Estimates for ideal, clean interfaces

We ran ML-estimated r2SCAN+rVV10 on Pnma Ir2Si(010) on Ama2 Sr2GeSe4(010) (remark: this method failed a lab check: work of separation) and found that its separation work is 1.08 J/m².

We ran ML-estimated r2SCAN+rVV10 on Fm3̄m Au(100) on top of P2₁/c MoO₂(101̄) and found that its separation work is 0.71 J/m².

We ran ML-estimated r2SCAN+rVV10 on P4/mbm RbAlF₄(100) on top of Pmn2₁ Cu₂MgSiS₄(010) and found that its separation work is 0.32 J/m².

We ran ML-estimated r2SCAN+rVV10 on P4/mmm FePt(001) on top of Pca2₁ Bi₂MoO₆(100) (remark: this method failed a lab check: work of separation) and found that its separation work is 1.96 J/m².

We ran ML-estimated r2SCAN+rVV10 on Im3̄m Fe(110) on top of P6₃/mmc Pt₂B(0001) and found that its separation work is 4.12 J/m².

We ran ML-estimated r2SCAN+rVV10 on P6̄2m CaAgP(101̄0) on top of Pm3̄m BaSnO₃(100) and found that its separation work is 2.15 J/m².

We ran ML-estimated r2SCAN+rVV10 on P4₂/n Zr₃Si(100) on top of P6₃/mmc Ta₂GaC(0001) and found that its separation work is 4.05 J/m².

We ran ML-estimated r2SCAN+rVV10 on Cmmm Ta5B6(010) on P-6m2 MoC(10-10) and found that its separation work is 5.41 J/m².

When the CuAu(101)/In₂O₃(0001) (corundum type) interface is calculated with ML-estimated r2SCAN+rVV10 (remark: this method failed a lab check: a work of adhesion's change between two substrates), the ideal work of separation (W_sep) is 1.25 J/m².

We ran ML-estimated r2SCAN+rVV10 on Fm3̄m Na₂Te(111) on top of Pnma SrCaSn(001) and found that its separation work is 0.73 J/m².

When Pm-3m ScAl3(110) on I4/mcm Mo2B(001) is calculated with ML-estimated r2SCAN+rVV10, the separation work is 3.75 J/m².

We ran ML-estimated r2SCAN+rVV10 on the CuAu(101)/V-terminated A15-type V₃Si(001) interface (remark: this method has passed no lab check, and failed one on pairs that react) and found that its ideal work of separation (W_sep) is 3.15 J/m².

When Pbca ZnSb(010) on top of P3̄m1 Pr₂O₂Se(011̄1) is calculated with ML-estimated r2SCAN+rVV10, the separation work is 0.63 J/m².

We ran ML-estimated r2SCAN+rVV10 on Pnma Pd₃B(001) on top of F4̄3m BeTe(110) (remark: this method failed a lab check: work of separation) and found that its separation work is 1.36 J/m².

When Fm-3m LaMg3(111) on P21/c La2Si2O7(001) is calculated with ML-estimated r2SCAN+rVV10 (remark: this method failed a lab check: work of separation), the separation work is 1.61 J/m².

When P6₃/mmc Zn(101̄0) on top of Pnma SrCaGe(001) is calculated with ML-estimated r2SCAN+rVV10 (remark: this method failed a lab check: work of separation), the separation work is 1.26 J/m².